Estimated by a model fitted to DFT

zinc-blende AsGa, sulfur–antimony defect pair (S$_{\mathrm{As}}$–Sb$_{\mathrm{Ga}}$) / estimated DFT-HSE06 / pairing energy (energy cost of separating the pair) for S$_{\mathrm{As}}^{1+}$ + Sb$_{\mathrm{Ga}}^{2+}$ + 2 e⁻ -> (S$_{\mathrm{As}}$–Sb$_{\mathrm{Ga}}$)$^{1+}$: 0.37 eV
monoclinic indium gallium zinc oxide (InGaZnO$_4$) (space group P2/m, monoclinic), titanium–manganese defect pair (Ti$_{\mathrm{In}}$–Mn$_{\mathrm{i}}$), ordered alloy / ML-predicted DFT-HSE06 / pairing energy (energy cost of separating the pair) for Ti$_{\mathrm{In}}^{1+}$ + Mn$_{\mathrm{i}}^{3+}$ -> (Ti$_{\mathrm{In}}$–Mn$_{\mathrm{i}}$)$^{4+}$: -0.8 eV
zircon-type HfO$_4$Si, chlorine–phosphorus defect pair (Cl$_{\mathrm{O}}$–P$_{\mathrm{Si}}$) / surrogate DFT-HSE06 (remark: shallow levels aren't counted) / (2-/4-) level's depth below the conduction band minimum: 0.83 eV
anatase O$_2$Ti, interstitial cobalt diffusion, 2+ charge state / estimated DFT-HSE06 / migration barrier: 0.78 eV
CaF2 (space group Fm-3m), vanadium migration by the interstitial mechanism, fluorite-type, charge +2 / ML-DFT-r2SCAN / migration barrier: 2.27 eV
wurtzite ZnO (space group P63mc), Re on Zn's site next to Si on O's site / ML-predicted DFT-HSE06 / pairing energy (energy cost of separating the pair) for Re$_{\mathrm{Zn}}^{1+}$ + Si$_{\mathrm{O}}^{0}$ -> (Re$_{\mathrm{Zn}}$–Si$_{\mathrm{O}}$)$^{1+}$: 0.85 eV
monoclinic ZrO2 (space group P21/c), Te on O's site next to Ti on Zr's site / ML-estimated DFT-HSE06 / pairing energy (energy cost of separating the pair) for Te$_{\mathrm{O}}^{0}$ + Ti$_{\mathrm{Zr}}^{1-}$ -> (Te$_{\mathrm{O}}$–Ti$_{\mathrm{Zr}}$)$^{1-}$: 0.86 eV
BeO (space group P63mc), S migration by the vacancy mechanism, wurtzite, on O's site, paired with a vacancy of O, charge 0 / surrogate DFT-r2SCAN / migration barrier: 5.14 eV
α-quartz SiO2 (space group P3221), I on O's site next to interstitial N / surrogate DFT-HSE06 / pairing energy (energy cost of separating the pair) for neutral defects: 4.08 eV
2H-Se$_2$W, nitrogen–nickel defect pair (N$_{\mathrm{Se}}$–Ni$_{\mathrm{W}}$) / ML-DFT-HSE06 (remark: shallow levels aren't counted) / (1-/2-) level relative to the valence band maximum: 1.06 eV
hexagonal BN, nickel–vacancy defect pair (Ni$_{\mathrm{B}}$–V$_{\mathrm{N}}$) / ML-DFT-HSE06 / pairing energy (energy cost of separating the pair) for Ni$_{\mathrm{B}}^{1-}$ + V$_{\mathrm{N}}^{1+}$ -> (Ni$_{\mathrm{B}}$–V$_{\mathrm{N}}$)$^{0}$: 4.31 eV
monoclinic HfO2 (space group P21/c), Na on Hf's site next to a vacancy of O / ML-predicted DFT-HSE06 / pairing energy (energy cost of separating the pair) for Na$_{\mathrm{Hf}}^{1-}$ + V$_{\mathrm{O}}^{2+}$ -> (Na$_{\mathrm{Hf}}$–V$_{\mathrm{O}}$)$^{1+}$: 1.58 eV